Learned estimates of DFT results for real and hypothetical materials (not calculations).

We ran ML-r²SCAN+rVV10 on C22H12N2O2S (space group P-1) and found that its hole mass is 6.5 mₑ.

When the AlAs/In$_{0.1875}$Ga$_{0.8125}$As$_{0.25}$P$_{0.75}$ heterojunction, strained to In$_{0.375}$Ga$_{0.625}$As (001) is calculated with ML-HSE06 with spin–orbit coupling (remark: this method failed a lab check), the valence-band edge of AlAs above that of In$_{0.1875}$Ga$_{0.8125}$As$_{0.25}$P$_{0.75}$ is -0.35 eV.

When oxygen vacancy diffusion in monoclinic K4 Ni1 O12 Sb2 U1 (space group C2/m, No. 12) (ion charge: -2, path: the easiest) is calculated with ML-r²SCAN on a learned potential's paths, the migration barrier E$_{m}$ is 1.00 eV.

We ran ML-HSE06 with spin–orbit coupling on the AlAs/In$_{x}$Ga$_{1-x}$As (x = 0.5) heterojunction, strained to In$_{0.5625}$Al$_{0.4375}$P (001) (remark: this method failed a lab check) and found that its valence-band edge of AlAs above that of In$_{0.5}$Ga$_{0.5}$As is -0.70 eV.

We ran ML-r²SCAN with HSE06's shift on amorphous Si$_{0.68}$Nb$_{0.21}$Zr$_{0.11}$O$_{x}$ (remark: a learned potential made the glass; this method failed a lab check) and found that its estimated optical band gap (Tauc) is 4.86 eV.

When the (Te_Sr + Sr_Te) defect complex in rhombohedral As2 Sr1 Te2 (space group R$\bar{3}$m, No. 166) (charge: 0) is calculated with ML-r²SCAN+rVV10, the total energy change on exchanging the positions of two nearby atoms is 2.59 eV.

We ran ML-r²SCAN+rVV10 on Li3Al4AgSe8 (space group R3m) and found that its electron band mass is 0.257 mₑ.

When a neutral nitrogen vacancy defect (VN) in cubic N4 Ta1 Zr3 (space group Pm$\bar{3}$m, No. 221) (N-rich) is calculated with ML-r2SCAN, the energy of formation is 2.09 eV.

We ran ML-r²SCAN+rVV10 on monoclinic C$_{8}$H$_{2}$Cl$_{2}$O$_{4}$Zn (space group P2$_{1}$/c, No. 14) and found that its K$_{0}$ is 16.7 GPa.

When a neutral tellurium vacancy defect (VTe) in tetragonal Hg1 K2 Sn1 Te4 (space group I$\bar{4}$2m, No. 121) (Te-rich) is calculated with ML-r²SCAN+rVV10, the energy of formation is 1.27 eV.

When amorphous Si-La-O-N (cation ratio Si:La = 94:6, N/(N+O) = 0.2) is calculated with ML-r2SCAN (remark: a learned potential made the glass), the formation energy is -2.51 eV per atom.

We ran ML-r²SCAN+rVV10 on Y2Po3 (space group P-43n) and found that its K$_{0}$ is 40.8 GPa.